Surrogate-model predictions

Calculations on TiSi$_{2}$(001) (Fddd) on a cubic CaSe(100) substrate with ML-r²SCAN+rVV10 (remark: this method failed a lab check: work of separation) yield a W$_{sep}$ of 0.96 J/m^2. Calculations on orthorhombic InPO$_{4}$(011) on a scheelite-type CaWO$_{4}$(001) substrate with ML-r²SCAN+rVV10 yield a W$_{sep}$ of 1.18 J/m^2. Calculations on hexagonal Ru$_{7}$B$_{3}$(10$\bar{1}$0) on a rhombohedral RbSmO$_{2}$(10$\bar{1}$4) substrate with ML-r²SCAN+rVV10 (remark: this method failed a lab check: work of separation) yield a W$_{sep}$ of 1.71 J/m^2. With ML-r²SCAN+rVV10, we obtain for Fm-3m PbF2(111) on I4/mmm Ba2ZrS4(001) a W$_{sep}$ of 0.64 J/m^2.